Surrogate-model predictions

Task: estimate the estimated r2SCAN+rVV10 result for Pnnm PtGe₂ (010) with an I4₁md NbAs (103) overlayer.
Answer: work of separation 1.7 J/m²

Task: estimate the estimated r2SCAN+rVV10 result for Pm3̄n Nb₃Te (100) with a Pm3̄n Nb₃Au (110) overlayer.
Answer: work of separation 4.7 J/m²

Q: What does estimated r2SCAN+rVV10 give for the Mo (110)–CdF₂ (111) interface (remark: this method failed a lab check: a work of adhesion's change between two substrates)?
A: The work of separation is 1.4 J/m².

Q: What does estimated r2SCAN+rVV10 give for R3̄m LiPb (112̄0) with a R3̄m PtCoO₂ (0001) overlayer?
A: The work of separation is 3.7 J/m².

Q: What does estimated r2SCAN+rVV10 give for P6₃mc GaN (112̄0) with a Pm3̄m YAg (110) overlayer (remark: this method failed a lab check: work of separation)?
A: The work of separation is 2.1 J/m².

Task: estimate the estimated r2SCAN+rVV10 result for Pnma SrCaSn (100) with a P4₂/mnm MoO₂ (100) overlayer (remark: this method failed a lab check: work of separation).
Answer: work of separation 1.7 J/m²

Q: What does estimated r2SCAN+rVV10 give for Pm-3m TbHg(100) on Fd-3m MgAl2O4(100) (remark: this method failed a lab check: work of separation)?
A: The work of separation is 2.8 J/m².

Task: estimate the estimated r2SCAN+rVV10 result for Fd3̄m LiZn (100) with a Pm3̄m Pd₃Sn (100) overlayer.
Answer: work of separation 3.1 J/m²

Q: What does estimated r2SCAN+rVV10 give for C2/m TiO (201̄) with a Pnma NiSi (011) overlayer?
A: The work of separation is 2.3 J/m².

Q: What does estimated r2SCAN+rVV10 give for Pm-3m FeCo(110) on Pm-3m Ti3InN(110)?
A: The work of separation is 4.6 J/m².

Q: What does estimated r2SCAN+rVV10 give for P2/c ScTaO₄ (010) with a Fd3̄m YIr₂ (111) overlayer (remark: this method failed a lab check: work of separation)?
A: The work of separation is 1.8 J/m².

Q: What does estimated r2SCAN+rVV10 give for F-43m SiGe(110) on Pm-3m ScF3(100)?
A: The work of separation is 1 J/m².

Q: What does estimated r2SCAN+rVV10 give for Im3̄m Ta (110) with an I4/m Nb₅Se₄ (110) overlayer?
A: The work of separation is 2.9 J/m².

Q: What does estimated r2SCAN+rVV10 give for I4/mcm RbN₃ (001) with a Pnma Cr₃C₂ (001) overlayer (remark: this method failed a lab check: work of separation)?
A: The work of separation is 2 J/m².

Q: What does estimated r2SCAN+rVV10 give for R3̄m Bi₂Te₂Se (0001) with a F4̄3m ZnS (111)A overlayer?
A: The work of separation is 0.2 J/m².

Q: What does estimated r2SCAN+rVV10 give for Fm3̄m PbF₂ (111) with a Fm3̄m DyH₂ (111) overlayer (remark: this method failed a lab check: work of separation)?
A: The work of separation is 1.4 J/m².

Task: estimate the estimated r2SCAN+rVV10 result for P6₃/m Nb₃S₄ (101̄0) with a P6₂22 NbSi₂ (101̄0) overlayer.
Answer: work of separation 2.6 J/m²

Q: What does estimated r2SCAN+rVV10 give for Cmc2₁ Ge₂ON₂ (010) with a P3̄1m Ta₂N (0001) overlayer (remark: this method failed a lab check: work of separation)?
A: The work of separation is 4.9 J/m².

Task: estimate the estimated r2SCAN+rVV10 result for the Sn (100)–MgF₂ (100) interface (remark: this method failed a lab check: a work of adhesion's change between two substrates).
Answer: work of separation 0.3 J/m²

Q: What does estimated r2SCAN+rVV10 give for F-43m NbFeSb(110) on Ima2 Ba2In2O5(100)?
A: The work of separation is 2.8 J/m².

Q: What does estimated r2SCAN+rVV10 give for the Re (0001)–PbWO₄ (001) interface (remark: this method failed a lab check: a work of adhesion's change between two substrates)?
A: The work of separation is 1 J/m².

Q: What does estimated r2SCAN+rVV10 give for Pnma SrH₂ (011) with an Immm Li₂PdO₂ (001) overlayer?
A: The work of separation is 0.9 J/m².

Q: What does estimated r2SCAN+rVV10 give for Fd3̄m Si (111) with an I4/mmm K₂HgO₂ (001) overlayer?
A: The work of separation is 0.4 J/m².

Q: What does estimated r2SCAN+rVV10 give for I4/mmm WSi2(001) on Fm-3m PmPo(100)?
A: The work of separation is 2.1 J/m².

Task: estimate the estimated r2SCAN+rVV10 result for Pbcn Mo₂C (010) with a R3̄c Ni₃C (011̄2) overlayer.
Answer: work of separation 5.1 J/m²

Q: What does estimated r2SCAN+rVV10 give for R32 Ni₃Se₂ (101̄1) with a Fm3̄m Pt (111) overlayer?
A: The work of separation is 2.3 J/m².

Q: What does estimated r2SCAN+rVV10 give for Imma BaPbO₃ (001) with a Fm3̄m PbSe (100) overlayer?
A: The work of separation is 1 J/m².

Task: estimate the estimated r2SCAN+rVV10 result for R3c Ag₃AsS₃ (112̄0) with a R3̄m NaTmS₂ (0001) overlayer.
Answer: work of separation 0.8 J/m²

Q: What does estimated r2SCAN+rVV10 give for P4₂/mnm IrO₂ (101) with a P6₃/mmc C (0001) overlayer?
A: The work of separation is 0.4 J/m².

Task: estimate the estimated r2SCAN+rVV10 result for I4₁/amd Sn (100) with a Pbcn Mo₂C (010) overlayer.
Answer: work of separation 2.7 J/m²

Task: estimate the estimated r2SCAN+rVV10 result for Cmcm SrSn (111) with a Pm3̄m MgAu (100) overlayer.
Answer: work of separation 1.6 J/m²

Task: estimate the estimated r2SCAN+rVV10 result for P2₁/c Bi₂O₃ (010) with a P4₂/ncm AuBr (001) overlayer.
Answer: work of separation 0.2 J/m²